These calculated values have been blurred a little, so none is exact

| crystal | symmetry | system | functional | remark | result |
|---|---|---|---|---|---|
| diamond-cubic Ge | - | indium-antimony pair (In_Ge–Sb_Ge) | approximate HSE06 | - | E_b for E_F = E_v + E_g/2 (positive = bound) 0.53 eV |
| 4H-CSi | P6_3mc, hexagonal | phosphorus-phosphorus pair (P_Si–P_Si) | approximate HSE06 | - | E_b for P_Si⁺¹ + P_Si⁺¹ + e⁻ -> (P_Si-P_Si)⁺¹ (positive = bound) -0.01 eV |
| CuAu-I ordered As2GaIn | - | carbon-silicon pair (C_As–Si_In), an ordered alloy | approximate HSE06 | C_As–Si_In(0) can rearrange into a lower defect | E_b for C_As⁻¹ + Si_In⁺¹ -> (C_As-Si_In)⁰ (positive = bound) -0.35 eV |
| zinc-blende CdTe | F-43m | Ag on Cd's site next to Ga on Cd's site | approximate HSE06 | - | E_b for Ag_Cd⁻¹ + Ga_Cd⁺¹ -> (Ag_Cd-Ga_Cd)⁰ (positive = bound) 0.59 eV |
| beta-Ga2O3 | C2/m | Be on Ga's site next to Ca on Ga's site | approximate HSE06 | - | E_b for Be_Ga⁰ + Ca_Ga⁻¹ -> (Be_Ga-Ca_Ga)⁻¹ (positive = bound) 0.36 eV |
| α-quartz SiO2 | P3221 | Al on Si's site next to interstitial K | approximate HSE06 | the host may rearrange around Al_Si–K_i(-2); some electrons of Al_Si–K_i(-2) may be the host's own; the host may rearrange around K_i(-1) | E_b for n-type limit, E_F = E_c (positive = bound) -0.19 eV |
| HfO4Zr | Pc, monoclinic | gallium-silicon pair (Ga_Hf–Si_Hf), an ordered alloy | approximate HSE06 | the host may rearrange around Ga_Hf–Si_Hf(+1) | E_b for Ga_Hf⁰ + Si_Hf⁺¹ -> (Ga_Hf-Si_Hf)⁺¹ (positive = bound) 0.4 eV |
| rutile O2Sn | P4_2/mnm, tetragonal | fluorine-indium pair (F_O–In_Sn) | approximate HSE06 | - | E_b for F_O⁺¹ + In_Sn⁻¹ -> (F_O-In_Sn)⁰ (positive = bound) 0.71 eV |
| ZB AsGa | - | magnesium-sulfur pair (Mg_Ga–S_As) | approximate HSE06 | - | E_b for neutral pair from neutral constituents (positive = bound) 2.14 eV |
| wurtzite AlN | P63mc | Ca on Al's site next to Hf on Al's site | approximate HSE06 | - | E_b for Ca_Al⁰ + Hf_Al⁺¹ -> (Ca_Al-Hf_Al)⁺¹ (positive = bound) -0.16 eV |
| α-quartz GeO2 | P3_121, trigonal | vacancy-hydrogen pair (V_O–H_i) | approximate HSE06 | the host may rearrange around H_i(-1) | E_b for V_O⁰ + H_i⁻¹ -> (V_O-H_i)⁻¹ (positive = bound) 0.38 eV |
| β-N4Si3 | - | silicon-vacancy pair (Si_N–V_N) | approximate HSE06 | - | E_b for Si_N⁺¹ + V_N⁰ -> (Si_N-V_N)⁺¹ (positive = bound) 1.78 eV |
| diamond cubic Si | Fd-3m, cubic | tin-zinc pair (Sn_Si–Zn_Si) | approximate HSE06 | - | E_b for Sn_Si⁰ + Zn_Si⁰ -> (Sn_Si-Zn_Si)⁰ (positive = bound) 0.61 eV |
| hexagonal BN | - | vacancy-hydrogen pair (V_B–H_i) | approximate HSE06 | v_B can rearrange into a lower defect | E_b for V_B⁻¹ + H_i⁺¹ -> (V_B-H_i)⁰ (positive = bound) 3.64 eV |
| MgO | Fm-3m | B on Mg's site next to N on O's site | approximate HSE06 | - | E_b for neutral pair from neutral constituents (positive = bound) 5.33 eV |
| zinc-blende InP | F-43m | N on P's site next to a vacancy of In | approximate HSE06 | N_P–v_In can rearrange into a lower defect; v_In can rearrange into a lower defect | E_b for N_P⁰ + V_In⁻³ -> (N_P-V_In)⁻³ (positive = bound) 0.02 eV |